Y5NS5 in C2/m; ML-DFT-r2SCAN; Young's modulus: 138 GPa
Sr2AgBi4Te2Pb3 in P4/mmm; ML-r²SCAN+rVV10; Young's modulus: 40 GPa
Ba3Hf2S7 in P21; ML-DFT-r2SCAN; Young's modulus: 68 GPa
SrBaMg2Sn2 in P3m1; ML-DFT-r2SCAN; Young's modulus: 63 GPa